Estimates for ideal, clean interfaces

{"formula": "columbite-type MgNb2O6(100)/chalcopyrite CuBS2(103)", "xc": "ML-estimated r2SCAN+rVV10", "work of separation [J m-2]": 0.83}
{"formula": "tetragonal V8N(100)/rhombohedral KYS2(10-14)", "xc": "ML-estimated r2SCAN+rVV10", "remark": "this method failed a lab check: work of separation", "work of separation [J m-2]": 1.66}